# Estimates from a network trained on simulations for real and hypothetical materials (not simulated directly)

ML-r²SCAN run on Ni₅Pt₆Zn (Immm, orthorhombic) finished: interband ε2 (0.75 eV) = 52
ML-r²SCAN run on ScCuGe (P6₃mc, hexagonal) finished: interband ε2 (0.75 eV) = 6.7
ML-r²SCAN run on Ti₂Pt₉Al (P4/mmm, tetragonal) finished: interband ε2 (0.75 eV) = 26.7
ML-r²SCAN run on Ti₆GaNi₆Ge₇ (C2/m, monoclinic) finished: interband ε2 (0.75 eV) = 33.1
ML-r²SCAN run on ordered CaAl₁.₅Ga₀.₅Te (Pmm2, orthorhombic) finished: interband ε2 (0.75 eV) = 7.9
ML-r²SCAN run on Mg6Ni2In (Immm) finished: interband ε2 (0.75 eV) = 69
ML-r²SCAN run on Ge₅Ir₂Pt₃Au₅ (P-6, hexagonal) finished: interband ε2 (0.75 eV) = 46.7
ML-r²SCAN run on Mn₃Pd₄Ti (I4/mmm, tetragonal) finished: interband ε2 (0.75 eV) = 36.6
ML-r²SCAN run on AlIn₂Ag₆Te₆ (P4₂/nmc, tetragonal) finished: interband ε2 (0.75 eV) = 4.01
ML-r²SCAN run on La₃PTe₂ (Immm, orthorhombic) finished: interband ε2 (0.75 eV) = 9.4
ML-r2SCAN+rVV10 run on SrNiBi3 (Pmn21) finished: interband ε2 (0.75 eV) = 47.7
ML-r²SCAN run on Y₃SrCo₂ZnIn₂ (P4mm, tetragonal) finished: interband ε2 (0.75 eV) = 37.6
ML-r²SCAN run on Li₂LaAl₃Pd₇ (P6₃/m, hexagonal) finished: interband ε2 (0.75 eV) = 53
ML-r2SCAN+rVV10 run on ordered SnTe₀.₇₅S₀.₂₅ (P-3m1, trigonal) finished: interband ε2 (0.75 eV) = 17.1
ML-r²SCAN run on LuAuPt (P6₃mc, hexagonal) finished: interband ε2 (0.75 eV) = 42.6
ML-r²SCAN run on Sc₄Ru₃Rh (I4/mmm, tetragonal) finished: interband ε2 (0.75 eV) = 14.0